Estimates for ideal, clean interfaces

According to ML-r2SCAN+rVV10, a film of PdSb2 (100) on KO (010) (remark: this method failed a lab check: work of separation) has a work of interfacial separation of 0.49 J/m^2.
According to ML-r2SCAN+rVV10, a film of NdGa2 (10-11) on BaCu2Se2 (100) (remark: this method failed a lab check: work of separation) has a work of interfacial separation of 2.1 J/m^2.